Surrogate-model predictions for materials that may not exist (not first-principles results):

[ML-r2SCAN+rVV10 with HSE06 band edges] Pmc2₁ ScAlN₂(010) [wurtzite (10-10)] on top of P4₂/mnm GeO₂(101): VBO (ScAlN₂ − GeO₂) = 1.46 eV
[ML-HSE06 + spin-orbit coupling] GaAs/Al₀.₃₇₅Ga₀.₆₂₅As₀.₇₅P₀.₂₅ heterostructure (substrate: InP(001)) (remark: this method failed a lab check): VBO (GaAs − Al₀.₃₇₅Ga₀.₆₂₅As₀.₇₅P₀.₂₅) = 0.25 eV
[ML-r2SCAN meta-GGA] Mn [P6₃/mmc], Ge at infinite dilution: ΔH_sol (elemental solute reference) = -0.55 eV
[ML-r2SCAN meta-GGA] NbZn₃ [Cmcm]: plasma energy = 3.73 eV
[ML-HSE06 hybrid DFT] Tm₂S₃ [P6̄2m]: ion-clamped dielectric constant = 6.10
[ML-r2SCAN+U] La3Al2VO9 [C2/m]: me* = 2.8 m_0
[ML-r2SCAN meta-GGA] Ir₂AlScTb₂ [P6̄m2]: intrinsic resistivity at 300 K = 57 uOhm cm
[ML-r2SCAN meta-GGA] ZrCu5 on AlN(0001): γ_int = 1.68 J/m2
[ML-r2SCAN+rVV10 with HSE06 band edges] Fm3̄m KI(100) on top of Fd3̄m Si(100), lattice match 2: VBO (KI − Si) = -2.35 eV
[ML-r2SCANh] AgCuAl₃YSe₇ [P4̄2₁m]: ion-clamped dielectric constant = 5.85
[ML-r2SCAN+rVV10 with HSE06 band edges] P4mm BaTiO₃(110) on top of Cmcm Sr₂Ta₂O₇(010): VBO (BaTiO₃ − Sr₂Ta₂O₇) = 0.76 eV
[ML-r2SCAN meta-GGA] SnNiZn₂Se₅ [P2₁]: bulk modulus = 42.6 GPa
[ML-r2SCANh] Ca₇C₃N₆F₈ [P2₁/m]: ion-clamped dielectric constant = 2.69
[ML-r2SCAN meta-GGA] amorphous MgZrHfOx (Mg:Zr:Hf = 61:30:9) (remark: a learned potential made the glass): total dielectric constant (electronic + ionic) = 16.2
[ML-r2SCAN meta-GGA] LaAcO₄(101) surface [Imm2], from the bulk band edges: valence band maximum below the vacuum level = 5.03 eV
[ML-r2SCAN meta-GGA] Ir-doped Ni at 650 K: ΔG_seg at grain boundaries = -0.21 eV
[ML-r2SCAN meta-GGA] PbZn8Sn3O16 [P2]: ion-clamped dielectric constant = 4.50
[ML-r2SCAN meta-GGA] Mo₂K₂O₇(100) surface [Cmce]: specific surface energy = 0.24 J/m2
[ML-HSE06 hybrid DFT] Rb2TiSi3O9 [P63/m]: predicted energy band gap = 5.09 eV
[ML-r2SCAN with HSE06 band edges] Al₂BaGe₂O₈ [P2₁/c], Oᵢ center (remark: further charges may be stable): acceptor level (0/-1) above Ev = 3.19 eV
[ML-HSE06 hybrid DFT] SnZn₂₆S₂₇ [F4̄3m]: predicted energy band gap = 1.56 eV
[ML-HSE06 hybrid DFT] BiBa₂Te₄ [C2/m]: predicted energy band gap = 0.00 eV
[ML-r2SCAN+rVV10] W₂LaGeSb [P4/nmm]: bulk modulus = 121 GPa
[ML-r2SCAN+rVV10] amorphous Ga–Se–S (9 at.% Ga, 85 at.% Se and 6 at.% S) (remark: a learned potential made the glass): density ρ = 4.18 g/cm³
[ML-r2SCAN+U, with HSE06's ε∞] PbV₄BeO₁₀ [Pna2₁]: static relative permittivity = 17.0
[ML-r2SCAN meta-GGA] amorphous Ge–Sb–Te–Se (46 at.% Ge, 28 at.% Sb, 20 at.% Te and 6 at.% Se) (remark: a learned potential made the glass): total dielectric constant (electronic + ionic) = 32.1
[ML-r2SCAN meta-GGA] NaZnPt3Se4 [Pmc21]: bulk modulus = 62 GPa
[ML-r2SCAN meta-GGA] ZnRuO4 [Cmmm]: shear modulus = 69 GPa
[ML-HSE06 + spin-orbit coupling] Ge/GaAs₁₋ₓPₓ (x = 0.625) heterostructure (substrate: InP(001)) (remark: this method failed a lab check): VBO (Ge − GaAs₀.₃₇₅P₀.₆₂₅) = 0.60 eV
[ML-r2SCAN meta-GGA] PdAgF₄ [C2/c]: predicted energy band gap = 0.56 eV
[ML-r2SCAN+D3] amorphous As64Ga8Se26S2 (remark: a learned potential made the glass): formation energy = -0.04 eV/atom
[ML-r2SCAN meta-GGA] Mg₄P₆N₁₂O [I4̄3m], neutral v_O center, O-rich: ΔEf = 5.76 eV